These calculated values have been blurred a little, so none is exact.

In approximate HSE06 hybrid DFT, the Eb for neutral pair from neutral constituents (> 0 is attractive) associated with Ga on Si's site next to S on Si's site in diamond cubic Si (Fd-3m) is about 2.54 eV.
For KH(110) (Fm3̄m)/Si₃N₄(101̄0) (P31c), the conduction band step from Si₃N₄ to KH expected from approximate r2SCAN+rVV10 with HSE06 band edges is about -0.3 eV.
Turning to B migration by the interstitial mechanism in LaAlO3 (R-3c, rhombohedral, charge +3), the approximate r2SCAN meta-GGA activation barrier for 3D migration (upper bound) amounts to 1.88 eV.
At the approximate r2SCAN meta-GGA level, the conduction band step from GaAs to In₀.₂₅Ga₀.₇₅As for the interface of In0.25Ga0.75As on GaAs(001) is -0.31 eV.
System: N replacing As at the interface between In₀.₅Al₀.₅As and the In₀.₅Ga₀.₅As(001) substrate (areal density 1.44 × 10¹⁴ cm⁻²); functional: approximate HSE06 hybrid DFT; E_seg (relative to bulk In₀.₅Al₀.₅As): about -0.1 eV.
Method: approximate r2SCAN meta-GGA; property: charge-state transition level (0/1-) referenced to the VBM; structure: Nb on Hf's site next to S on O's site in monoclinic HfO2 (P21/c) (remark: a level of Nb_Hf–S_O may be missing); value: about 3.14 eV.
Within the approximate HSE06 hybrid DFT approximation, the charge-state transition level (1+/0) referenced to the VBM for a defect pair of an As-on-Ga antisite and a substitutional Cu impurity at the Ga site in cubic gallium(III) arsenide takes the value about 0.45 eV.
